These calculated values have been blurred a little, so none is exact.

In approximate DFT-r2SCAN, the unrelaxed work of separation associated with crystalline Ti₃NbN₄ on amorphous HfSiO₄, with 4.5 interfacial O atoms per nm² (remark: a learned potential made the glass) is about 3.08 J/m^2.
Method: approximate DFT-r2SCAN; property: site energy when replacing a host atom in the second silicon atomic layer, with the main interface site taken as zero; structure: the Si₀.₅Ge₀.₅/Si(111) heterojunction with S on an interfacial Ge or Si site (1.95×10¹⁴/cm²) (remark: the alloy is an ordered stand-in); value: about -0.02 eV.
Note that the approximate DFT-HSE06 E_bind (Fermi level at the host's own trapped hole's level, positive if bound) for Al on Ga's site next to Ca on Ga's site in β-Ga2O3 (C2/m) is -0.05 eV.
Checked the approximate dielectric-dependent hybrid + SOC conduction band lineup (KTaO₃ measured from K₀.₅Na₀.₅NbO₃) for K0.5Na0.5NbO3/KTaO3 on SrTiO3(001) (remark: this method failed a lab check: barrier for electrons) and got 0.3 eV.
Estimated valence band lineup (In₀.₅Ga₀.₅P measured from GaAs) for the interface of In0.5Ga0.5P on GaAs(001) (approximate DFT-HSE06): -0.3 eV.
If you need the valence band lineup (InAs₀.₅Sb₀.₅ measured from InAs₀.₃₇₅Sb₀.₆₂₅) for the InAsSb (Sb content 50%)–InAsSb (Sb content 62.5%) heterointerface, coherently strained to (001)-oriented In₀.₅₆₂₅Al₀.₄₃₇₅Sb (remark: a layer has next to no gap), approximate HSE06 + SOC gives about -0.1 eV.
Estimated valence band lineup (MgO measured from Bi₂Se₃O₁₀) for a film of rock-salt MgO(100) on monoclinic Bi₂Se₃O₁₀(111̄) (approximate r2SCAN+rVV10 with HSE06 band edges): about 1.12 eV.
Entry for the complex formed by a Mg substitutional on In and an Al substitutional on In in bixbyite In₂O₃ (No. 206): approximate DFT-HSE06 (0/−1) defect level above the top of the valence band = about 1.03 eV.
For the segregation energy relative to bulk germanium of Sn in place of Ge or Si at the interface of Ge on Si0.25Ge0.75(001) (1.59×10¹⁴ per cm²) (remark: the alloy is an ordered stand-in), approximate DFT-r2SCAN yields -0.01 eV.
Entry for the selenium dopant replacing germanium at site 7 of plane 1, next to 3 Ti, 2 Ge and 1 Si atoms, in an amorphous Ti₀.₅₀(Si,Ge)0.50 contact to Si₀.₅Ge₀.₅ (wide sample 3): approximate r2SCAN (VASP, unrelaxed) energy change on segregation from the bulk = about -2.48 eV.
Applied to 4H SiC(10-10) on Fm-3m Xe(100), approximate r2SCAN+rVV10 with HSE06 band edges gives the valence band lineup (SiC measured from Xe) as 1.63 eV.
If approximate DFT-HSE06 is used for an interstitial sodium impurity at the film-substrate interface of Si₀.₅Ge₀.₅ on Si(001) (1.69×10¹⁴/cm²) (remark: the alloy is an ordered stand-in), the resulting segregation energy relative to bulk silicon is about -0.20 eV.
The predicted valence band lineup (β-Al₀.₂₅Ga₁.₇₅O₃ measured from β-Al₀.₂₅In₀.₂₅Ga₁.₅O₃) for the β-(Al₀.₁₂₅Ga₀.₈₇₅)₂O₃–β-Al₀.₂₅In₀.₂₅Ga₁.₅O₃ heterointerface, coherently strained to (2̄01)-oriented β-Al₀.₂₅In₀.₂₅Ga₁.₅O₃ (remark: this method failed a lab check: barrier for holes), using approximate dielectric-dependent hybrid + SOC, is -0.2 eV.
As for Al on Sn's site next to F on O's site in rutile SnO2 (P42/mnm), the E_bind (neutral defects, positive if bound) with approximate DFT-HSE06 comes out at 3.20 eV.
